amorphous Se oxynitride with 12% N was studied in ML-r2SCAN (remark: a learned potential made the glass), where its ΔE_form equals -1.30 eV/atom.